Niobium incorporated on the uranium sublattice in Eu6UO12 (R-3, #148) was studied in ML-r2SCAN with HSE06 band edges (remark: further charges may be stable), where its (0/-) level relative to the valence band maximum equals 0.95 eV.
Within ML-r2SCAN+rVV10, amorphous Ge41Sb14Te45 (remark: a learned potential made the glass) is found to have a Young's modulus of elasticity of 29.8 GPa.
a CuPd(110)/titanium monosilicide (210) stack was studied in ML-r2SCAN+rVV10 (remark: this method failed a lab check), where its ideal work of separation equals 3.58 J m-2.
V2CuNi (I4/mmm, #139) was studied in ML-r²SCAN, where its estimated E_gap equals 0.00 eV.
Within ML-r²SCAN, the (001) surface of Ta4Ir (I4/m) is found to have a WF of 4.06 eV.
amorphous Al1O0.33N0.78 on monolayer MoS2 was studied in ML-r2SCAN with hybrid band edges (remark: a learned potential made the glass; this method failed a lab check), where its ΔE_c (Al1O0.33N0.78 relative to MoS2) equals 1.58 eV.
Within ML-r2SCAN with HSE06 band edges, C on As's site in BeSnAs2 (I-42d) (remark: further charges may be stable) is found to have a (0/-) level relative to the valence band maximum of 0.01 eV.
LiZr10Al2CuTe4 (Pmm2, #25) was studied in ML-PBEsol, where its B_0 equals 105 GPa.
Within ML-r2SCAN+rVV10, amorphous Pb66Zr18La16 oxide (remark: a learned potential made the glass) is found to have a Young's modulus of elasticity of 42.0 GPa.
3C-SiC(110) covered by osmium diboride was studied in ML-r2SCAN with HSE06 band edges (remark: this method failed a lab check), where its n-type Schottky barrier height equals 0.64 eV.
Within ML-r²SCAN, Si–Ti–O–N glass (25.7 at.% Si, 10 at.% Ti, 50.2 at.% O and 14.1 at.% N) (remark: a learned potential made the glass) is found to have an estimated energy gap including band tails of 2.12 eV.
Within ML-r2SCAN+rVV10, an iridium(001)/Al-terminated titanium aluminum carbide 312 (0001) stack (remark: this method failed a lab check) is found to have an ideal work of separation of 5.40 J m-2.